Machine-learning estimates, not calculations

[surrogate HSE06] monoclinic HfO2 in P21/c, Mn on Hf's site next to Si on O's site (remark: shallow levels aren't counted): transition level above valence band (+6/+5) = 0.07 eV
[ML-estimated HSE06] ordered Hf0.5Zr0.5O2 in Pc, C–I complex (CZr–IO), alloy in an ordered configuration (remark: shallow levels aren't counted): transition level above valence band (+8/+7) = 0.24 eV
[surrogate HSE06] α-Al2O3, B–N complex (BAl–NO) (remark: shallow levels aren't counted): transition level above valence band (+1/0) = 1.97 eV
[ML-estimated HSE06] 3C-SiC in F-43m, Bi–S complex (BiC–SC) (remark: shallow levels aren't counted): transition level above valence band (+3/+2) = 1.39 eV
[estimated HSE06] alpha-quartz SiO2, N–Si complex (N_{O}–Si_{i}) (remark: shallow levels aren't counted): transition level above valence band (+1/-1) = 6.14 eV
[ML-HSE06] β-Ga2O3 in C2/m, Si–Zr complex (SiO–ZrGa) (remark: shallow levels aren't counted): transition level above valence band (+1/-1) = 3.17 eV
[ML-predicted HSE06] m-ZrO2, S–Sn complex (SO–SnZr) (remark: shallow levels aren't counted): transition level above valence band (+4/+2) = 1.48 eV
[ML-predicted HSE06] InGaZnO4 in P2/m, As–Ga complex (AsIn–GaZn), alloy in an ordered configuration (remark: shallow levels aren't counted): transition level above valence band (+3/+1) = 2.17 eV
[estimated HSE06] zinc-blende Si0.5Ge0.5, As–Pt complex (AsSi–PtSi), alloy in an ordered configuration (remark: shallow levels aren't counted): transition level above valence band (+1/0) = 0.33 eV
[surrogate HSE06] Si-I, C–Fe complex (C_{i}–Fe_{i}) (remark: shallow levels aren't counted): transition level above valence band (0/-1) = 1.04 eV
[ML-HSE06] ZrSiO4 in I41/amd, vacancy–Na complex (Vac_{O}–Na_{i}) (remark: shallow levels aren't counted): transition level above valence band (+1/-1) = 5.1 eV